crystal, symmetry, functional, "isotope-pure κph at T = 300 K, averaged over directions (BTE, r2SCAN) [W/m-K]"
Mg3CdSe4, P-43m, ML-r2SCAN+rVV10, 9.4